(001)-oriented Cu1 In1 S3 Zr1 surface [P2₁/m, #11], from the bulk band edges; ML-HSE06; ionization energy 5.3 eV
ZnHfN2 [R-3m], (10-14) surface, from the bulk band edges; ML-HSE06; ionization energy 4.8 eV
(100)-oriented Br1 I3 S1 Sn3 surface [P2₁/m, #11], from the bulk band edges; ML-r2SCAN+rVV10; ionization energy 5.8 eV
K2MnS2 [Immm], (010) surface, from the bulk band edges; ML-HSE06; ionization energy 4.7 eV
(11-1)-oriented ThSO₄·H₂O surface [C2/c, #15], from the bulk band edges; ML-HSE06; ionization energy 8.3 eV
(110)-oriented Ba1 Li1 O4 surface [P-1, #2], from the bulk band edges; ML-r2SCAN+U; ionization energy 4.2 eV
(100)-oriented Ag2 Hg1 Se2 Si1 Te2 surface [C2, #5], from the bulk band edges; ML-r2SCAN+rVV10; ionization energy 4.9 eV
(0001)-oriented Cs1 In1 Mo2 O8 surface [P-3m1, #164], from the bulk band edges; ML-HSE06; ionization energy 7.4 eV